# Learned estimates of DFT results for materials that may not exist

When amorphous Hf0.5Si0.5O1.71N0.19 on GaN is calculated with ML-r2SCAN with hybrid band edges (remark: a learned potential made the glass; this method failed a lab check), the CBO (Hf0.5Si0.5O1.71N0.19 relative to GaN) is 2.67 eV.
We ran ML-r2SCAN+rVV10 on ThCrSb3 (space group Pbcm) and found that its shear modulus is 42.8 GPa.
When Gd4Sc4PTe10Cl (space group P1) is calculated with ML-r²SCAN, the estimated electronic band gap is 0.83 eV.
When Ti5VC4 (space group C2/m) is calculated with ML-r²SCAN, the shear modulus is 100 GPa.
When the (100) surface of Cr13Ga5Re3Ir2 (space group Amm2) is calculated with ML-r²SCAN, the specific surface energy is 2.07 J/m2.
When orthorhombic BiF3(010) on a cubic Si(110) substrate, coincidence cell 3 is calculated with ML-r2SCAN+rVV10 (remark: this method failed a lab check), the W_sep is 1.49 J/m2.
When K0.5Ag0.5TaO3/Y0.5Bi0.5Sc0.25In0.75O3 on KTaO3(001) is calculated with an ML model of a dielectric-dependent hybrid with spin–orbit coupling (remark: this method failed a lab check), the VBO (K0.5Ag0.5TaO3 relative to Y0.5Bi0.5Sc0.25In0.75O3) is -0.73 eV.
When Ca3Ga2Si5 (space group Cmcm) is calculated with ML-r2SCAN+rVV10, the bulk modulus is 67 GPa.
When SnSe(100) (Pnma) on a cubic NaBr(100) substrate is calculated with ML-r2SCAN+rVV10 (remark: this method failed a lab check), the W_sep is 0.28 J/m2.
We ran ML-r²SCAN on TiW7 (space group Im-3m) and found that its intrinsic resistivity at 300 K is 5.1 μΩ-cm.
We ran ML-r²SCAN on a V_Zr^0 center in ZrRu3 (space group P63/mmc) (Zr-rich chemical potentials) and found that its formation energy is 4.31 eV.
We ran ML-HSE06 with spin–orbit coupling on the In0.375Ga0.625As0.8125Sb0.1875–Ga0.8125In0.1875Sb heterointerface (substrate: GaSb(001)) (remark: this method failed a lab check) and found that its VBO (In0.375Ga0.625As0.8125Sb0.1875 relative to In0.1875Ga0.8125Sb) is -0.31 eV.